# Properties predicted by machine learning for real and hypothetical materials (not calculations)

crystal & symmetry & system & functional & result \\
\hline
Hf3Zn5Sb2CN4 & No. 162 & - & ML-DFT (r2SCAN) & estimated band gap 0.00 eV \\
BaCo2GeO6 & No. 2 & (100) surface plane, from the bulk band edges & ML-hybrid DFT (HSE06) & valence band maximum below the vacuum level 6.38 eV \\